film of TiAl on Ge(001) by ML-r²SCAN with HSE06 band edges (remark: this method failed a lab check) => electron barrier 0.43 eV
YIr2 on GaSb(001) by ML-r²SCAN with HSE06 band edges (remark: this method failed a lab check) => electron barrier 0.22 eV
film of PtBi on Ga2AsSb(110) by ML-r²SCAN with HSE06 band edges (remark: this method failed a lab check) => electron barrier 0.25 eV
film of ErBi on Si(111), with B segregated at the interface by ML-r²SCAN with HSE06 band edges (remark: this method failed a lab check; 4f levels left out) => electron barrier 0.50 eV
film of TiAl on N-terminated diamond(110) by ML-r²SCAN with HSE06 band edges (remark: this method failed a lab check) => electron barrier 2.67 eV
PdSn on Si(110) by ML-r²SCAN with HSE06 band edges (remark: this method failed a lab check) => electron barrier 0.63 eV
LaB6 on F-terminated diamond(001) by ML-r²SCAN with HSE06 band edges (remark: this method failed a lab check) => electron barrier 0.70 eV
RhSn2 on ZnSe(001) by ML-r²SCAN with HSE06 band edges (remark: this method failed a lab check) => electron barrier 1.15 eV
film of TaPt3 on GaN(10-10) by ML-r²SCAN with HSE06 band edges (remark: this method failed a lab check) => electron barrier 0.88 eV
YPd3 on Si(111) by ML-r²SCAN with HSE06 band edges (remark: this method failed a lab check) => electron barrier 0.58 eV
film of Nb3In on ZnO(10-10) by ML-r²SCAN with HSE06 band edges (remark: this method failed a lab check) => electron barrier -0.11 eV
film of PdSn4 on c-BN(001) by ML-r²SCAN with HSE06 band edges (remark: this method failed a lab check) => electron barrier 3.27 eV
film of Ti3Sb on GaN(0001) by ML-r²SCAN with HSE06 band edges (remark: this method failed a lab check) => electron barrier 0.39 eV
film of ScB2 on AlN(000-1) by ML-r²SCAN with HSE06 band edges (remark: this method failed a lab check) => electron barrier 0.42 eV
film of MgY on AlGaSb2(110) by ML-r²SCAN with HSE06 band edges (remark: this method failed a lab check) => electron barrier 0.29 eV
Hf2Pd on O-terminated diamond(001) by ML-r²SCAN with HSE06 band edges (remark: this method failed a lab check) => electron barrier 2.92 eV
film of Au2Ga on GaN(000-1) by ML-r²SCAN with HSE06 band edges (remark: this method failed a lab check) => electron barrier 1.28 eV
film of VRh on Ge(001) by ML-r²SCAN with HSE06 band edges (remark: this method failed a lab check) => electron barrier 0.57 eV
film of PtSn on Si(110), with In segregated at the interface by ML-r²SCAN with HSE06 band edges (remark: this method failed a lab check) => electron barrier 0.71 eV
film of Li on AlN(000-1) by ML-r²SCAN with HSE06 band edges (remark: this method failed a lab check) => electron barrier 2.39 eV
film of MgIr2 on Cd2SeTe(110) by ML-r²SCAN with HSE06 band edges (remark: this method failed a lab check) => electron barrier -0.24 eV
VIr3 on AlGaAs2(001) by ML-r²SCAN with HSE06 band edges (remark: this method failed a lab check) => electron barrier 0.90 eV
CrGe on Si(111) by ML-r²SCAN with HSE06 band edges (remark: this method failed a lab check) => electron barrier 0.42 eV
film of W2B on SiGe(110) by ML-r²SCAN with HSE06 band edges (remark: this method failed a lab check) => electron barrier 0.60 eV
film of TiS on Cd2SeTe(110) by ML-r²SCAN with HSE06 band edges (remark: this method failed a lab check) => electron barrier -0.08 eV
film of HfNi2Ga on InP(110) by ML-r²SCAN with HSE06 band edges (remark: this method failed a lab check) => electron barrier 0.22 eV
film of Zr3Cu4Si2 on β-Ga2O3(100) by ML-r²SCAN with HSE06 band edges (remark: this method failed a lab check) => electron barrier 0.14 eV
film of Nb4N5 on ZnO(10-10) by ML-r²SCAN with HSE06 band edges (remark: this method failed a lab check) => electron barrier -0.07 eV
film of VNi2 on AlN(0001) by ML-r²SCAN with HSE06 band edges (remark: this method failed a lab check) => electron barrier 2.93 eV
film of Sc3CoC4 on N-terminated diamond(111) by ML-r²SCAN with HSE06 band edges (remark: this method failed a lab check) => electron barrier 1.54 eV
film of TiIr3 on α-Ga2O3(0001) by ML-r²SCAN with HSE06 band edges (remark: this method failed a lab check) => electron barrier 0.72 eV
film of SrGe on N-terminated diamond(001) by ML-r²SCAN with HSE06 band edges (remark: this method failed a lab check) => electron barrier 3.08 eV